compound; space group; case; functional; remark; result
monoclinic Zr4CrCo3Sb4(001) surface; Pm; -; ML-DFT (PBEsol); -; surface formation energy 1.6 J/m²
orthorhombic Ba3ZnIn(100) surface; Pmc2_1; -; ML-r²SCAN+rVV10; -; WF 2.4 eV
amorphous Be0.7Ta0.3O1.45/Si stack; -; -; ML-r²SCAN with hybrid band edges; "a learned potential made the glass; this method failed a lab check"; CBM of Be0.7Ta0.3O1.45 relative to Si 1.3 eV
orthorhombic ZnAlGeN3; C222; -; ML-r2SCAN meta-GGA; without LO-TO splitting; highest phonon wavenumber at q = 0 (without LO–TO splitting) 785 1/cm
β-Ga2O3(001)–TaPt3 interface; -; -; ML-r²SCAN with HSE06 band edges; this method failed a lab check; n-type SBH 0.5 eV
monoclinic Ag3Ca2TaO6; C2/m; -; ML-r2SCAN meta-GGA; -; predicted bandgap 2.3 eV
MgMn2Ga2O8; Imm2; (010) surface, from the bulk band edges; ML-HSE06 hybrid DFT; -; ionization potential 8.2 eV
trigonal Pa(SO4)2F; P-3m1; -; ML-r2SCAN meta-GGA; without LO-TO splitting; highest phonon wavenumber at q = 0 (without LO–TO splitting) 1319 1/cm
orthorhombic MgB7(010) with an orthorhombic Na2S5(110) overlayer; -; -; ML-r²SCAN+rVV10 with HSE06 band edges; -; VBM of Na2S5 relative to MgB7 -0.5 eV
tetragonal CuGa3As2Se2; P-4m2; silicon dopant on a gallium site (Si_Ga); ML-r²SCAN with HSE06 band edges; further charges may be stable; transition level ε(+1/0) measured from the VBM 1.0 eV
orthorhombic Ta3Y3N; Cmcm; -; ML-r2SCAN meta-GGA; -; compression modulus 106 GPa
cubic Li3TeO4Br; P-43m; -; ML-r²SCAN+rVV10; -; effective mass of electrons 0.6 mₑ
NaGeSbTe3; P3m1; (10-11) surface; ML-r2SCAN meta-GGA; -; surface formation energy 0.2 J/m²
Tb2PrH3N4; P1; -; ML-r2SCAN meta-GGA; 4f levels left out; predicted bandgap 1.8 eV
film of TiN(001) on MoB(112); -; -; ML-r²SCAN+rVV10; this method failed a lab check; interface separation energy 2.2 J/m²
orthorhombic YGe(010) on a PbFCl-type LaSF(001) substrate; -; -; ML-r²SCAN+rVV10 with HSE06 band edges; this method failed a lab check; n-type SBH -0.3 eV
tetragonal Na2NpGeO6; P4_2/m; -; ML-HSE06 hybrid DFT; -; high-frequency dielectric constant 3.2
orthorhombic LaCu2GeSi; Pma2; -; ML-r2SCAN meta-GGA; -; predicted bandgap 0.0 eV
stannite-type Ag2ZnSnS4(103) with a tetragonal PrOI(001) overlayer; -; -; ML-r²SCAN+rVV10 with HSE06 band edges; 4f levels left out; VBM of PrOI relative to Ag2ZnSnS4 -0.9 eV
cubic Na2ZnF4(310) surface; Fd-3m; -; ML-r2SCAN meta-GGA; -; ionization potential 6.9 eV
monoclinic Pb2Mg3PdO7; P2/m; -; ML-r2SCAN meta-GGA; -; compression modulus 96 GPa
amorphous Sn77Ge20Al3 oxide; -; -; ML-r²SCAN with HSE06's shift; "a learned potential made the glass; this method failed a lab check"; predicted Eg (Tauc) 2.4 eV
cubic CaS(100) with a tetragonal SnO(001) overlayer; -; -; ML-r²SCAN+rVV10 with HSE06 band edges; -; VBM of SnO relative to CaS 1.1 eV
crystalline AgIr/amorphous HfO2 gate stack; -; -; ML-r2SCAN meta-GGA; a learned potential made the glass; unrelaxed Wad 1.1 J/m²
monoclinic Ba3P2Se8; P2_1/c; chlorine interstitial (Cl_i), under the most favorable growth conditions for the defect; ML-r²SCAN+rVV10 with HSE06 band edges; further charges may be stable; formation energy with the Fermi level at midgap 1.6 eV
orthorhombic Zr11VO24; Pmm2; -; ML-r²SCAN+U; without LO-TO splitting; highest phonon wavenumber at q = 0 (without LO–TO splitting) 768 1/cm
NdMg3Tl3In3Ga18; P4/mmm; -; ML-r²SCAN, quasi-harmonic to first order; -; average linear CTE at 300 K (r2SCAN) 22 ppm/°C
film of Sr(111) on TaN-terminated Ta2N(11−21); -; -; ML-r²SCAN+rVV10; this method failed a lab check; interface separation energy 1.7 J/m²
monoclinic Mg2VN3(111) surface; C2/m; from the bulk band edges; ML-r2SCAN meta-GGA; -; ionization potential 3.9 eV
tetragonal KAlPo2(100) surface; I4/mcm; from the bulk band edges; ML-r²SCAN+rVV10; -; ionization potential 5.3 eV
rhombohedral SrAl2As2(01-12) surface; R-3m; -; ML-r2SCAN meta-GGA; -; ionization potential 3.2 eV
orthorhombic GdH5MnO4P; Pnma; -; ML-r²SCAN+rVV10 and HSE06; -; static dielectric constant 8